Task: estimate the ML-HSE06 + spin-orbit coupling result for the AlSb/In$_{0.9375}$Al$_{0.0625}$As$_{0.875}$Sb$_{0.125}$ heterojunction, (110) orientation, at the in-plane lattice constant of GaSb (remark: this method failed a lab check).
Answer: VBO (AlSb − In$_{0.9375}$Al$_{0.0625}$As$_{0.875}$Sb$_{0.125}$) 0.1 eV

Task: estimate the ML-HSE06 + spin-orbit coupling result for the In$_{0.1875}$Al$_{0.8125}$As$_{0.125}$P$_{0.875}$/Si heterojunction, (001) orientation, at the in-plane lattice constant of Al$_{0.5}$Ga$_{0.5}$As (remark: this method failed a lab check).
Answer: VBO (In$_{0.1875}$Al$_{0.8125}$As$_{0.125}$P$_{0.875}$ − Si) -0.6 eV